Compound & Space group & Theory & Remark & Result \\
\hline
K$_{4}$O$_{2}$Cl$_{2}$ & I4/mmm, No. 139 & ML-r2SCAN+rVV10 & - & predicted energy band gap 1.92 eV \\
a-SiO$_{2}$/(Eu,La)O$_{x}$/a-HfO$_{2}$ (Eu:La = 75:25 in the interlayer) & - & ML-r²SCAN & a learned potential made the glass; this method failed a lab check; the HfO2 is largely crystalline & Vth change -0.465 V \\
Au$_{4}$Ag$_{8}$Ge(0 1 0) surface & Pm, No. 6 & ML-RPBE & - & adsorption energy of atomic hydrogen at the GGA-RPBE level 0.22 eV \\
Nb$_{3}$Te/InAs(001) & - & ML-r²SCAN & - & interface energy E$_{int}$ 0.30 J/m^2 \\